Estimated by a model fitted to DFT

fluorite-type CoSi2, Si-vacancy-assisted migration of Si-site W; ML-DFT (r2SCAN); migration barrier 2.16 eV
zinc-blende GaP, diffusion of interstitial La, q = +3; estimated hybrid DFT (HSE06); migration barrier 1.67 eV
zinc-blende CdTe, diffusion of interstitial C, q = 0; ML-predicted DFT (r2SCAN); migration barrier 0.71 eV
diamond-cubic C, diffusion of interstitial Be, q = 0; ML-estimated DFT (r2SCAN); migration barrier 1.89 eV
wurtzite ZnO, diffusion of interstitial Br, q = +3; ML-estimated DFT (r2SCAN); migration barrier 0.9 eV
bixbyite Y2O3, Y-vacancy-assisted migration of Y-site Cd, q = -4; ML-estimated DFT (r2SCAN); migration barrier 2.32 eV
fluorite-type CaF2, diffusion of interstitial S, q = -2; ML-predicted DFT (r2SCAN); migration barrier 1.15 eV
SiC (F-43m), Sr migration by the interstitial mechanism, 3C, charge +2; estimated hybrid DFT (HSE06); migration barrier 2.33 eV
SnO (P4/nmm), Mn migration by the interstitial mechanism, tetragonal, charge +2; ML-DFT (r2SCAN); migration barrier 0.62 eV
monoclinic ZrO2, diffusion of interstitial Ge, q = +2; surrogate DFT (r2SCAN); migration barrier 2.94 eV
hexagonal La2O3, diffusion of interstitial Br, q = -1; surrogate DFT (r2SCAN); migration barrier 0.98 eV
AlAs (F-43m), Sb migration by the interstitial mechanism, zinc-blende, charge -1; ML-predicted DFT (r2SCAN); migration barrier 0.96 eV